| crystal | symmetry | theory | remark | result |
|---|---|---|---|---|
| amorphous Sb31Al12Te10Se47 | - | ML-r2SCAN+D3 | a learned potential made the glass | formation energy -0.33 eV/atom |
| MnBiSbO6 | No. 15 | ML-r2SCAN+U | - | shear modulus 67 GPa |
| Pd3Ti–a-ZrO2 interface | - | ML-r²SCAN | a learned potential made the glass; this method failed a lab check | effective work function 4.29 eV |
| Rb2GeAs2 | No. 62 | ML-r2SCAN+rVV10 | - | electron effective mass 0.87 electron masses |